V_Ag in InZnAgO3 [Cm, #8] was studied in ML-HSE06 (remark: further charges may be stable), where its (0/-1) level's depth below the conduction band minimum equals 0.6 eV.
Within ML-HSE06, B_Ge in Ga4GeSb2Te [I-42m, #121] (remark: further charges may be stable) is found to have a (0/-1) level's depth below the conduction band minimum of 0.9 eV.
Within ML-HSE06, P_Se in ordered MgSi0.25Ge0.75Se3 [C2, #5] (remark: further charges may be stable) is found to have a (0/-1) level's depth below the conduction band minimum of 1.5 eV.
Within ML-r2SCAN with HSE06 band edges, interstitial O in Ba2GeO4 [Cmc21] (remark: further charges may be stable) is found to have a (0/-1) level's depth below the conduction band minimum of 2.9 eV.
Si_i in SiS2 [P2_1/c, #14] was studied in ML-r2SCAN+rVV10 with HSE06 band edges (remark: further charges may be stable), where its (0/-1) level's depth below the conduction band minimum equals 0.9 eV.
Cl_Se in AuRbSe [Cmcm, #63] was studied in ML-HSE06 (remark: further charges may be stable), where its (0/-1) level's depth below the conduction band minimum equals 1.1 eV.
V_Sr in SrBaAsF [P4/nmm, #129] was studied in ML-r2SCAN with HSE06 band edges (remark: further charges may be stable), where its (0/-1) level's depth below the conduction band minimum equals 1.5 eV.
Within ML-r2SCAN with HSE06 band edges, Pm_Li in Li6NBr3 [Ibca, #73] (remark: further charges may be stable; 4f levels left out) is found to have a (0/-1) level's depth below the conduction band minimum of 0.1 eV.
Within ML-r2SCAN+rVV10 with HSE06 band edges, Al_Sn in SnZnAs2 [I-42d, #122] (remark: further charges may be stable) is found to have a (0/-1) level's depth below the conduction band minimum of 0.7 eV.
Si on P's site in ZnSnP14 [Pnma] was studied in ML-DD-RSH-CAM (remark: further charges may be stable), where its (0/-1) level's depth below the conduction band minimum equals 1.4 eV.
Within ML-DD-RSH-CAM, N_O in BiRa2SbO6 [R-3, #148] (remark: further charges may be stable) is found to have a (0/-1) level's depth below the conduction band minimum of 2.4 eV.
Within ML-HSE06, N_O in DyI3O9 [P2_1/c, #14] (remark: further charges may be stable; 4f levels left out) is found to have a (0/-1) level's depth below the conduction band minimum of 2.9 eV.
Within ML-DD-RSH-CAM, V_C in GeC [R3m, #160] (remark: further charges may be stable) is found to have a (0/-1) level's depth below the conduction band minimum of 0.3 eV.
N_O in TaYO4 [P2/c, #13] was studied in ML-HSE06 (remark: further charges may be stable), where its (0/-1) level's depth below the conduction band minimum equals 3.8 eV.
Within ML-DD-RSH-CAM, Li on Mg's site in MgCdSn2As4 [I-4] (remark: further charges may be stable) is found to have a (0/-1) level's depth below the conduction band minimum of 0.8 eV.
Within ML-DD-RSH-CAM, C_O in Ba8Al10O41B12 [P-1, #2] (remark: further charges may be stable) is found to have a (0/-1) level's depth below the conduction band minimum of 3.3 eV.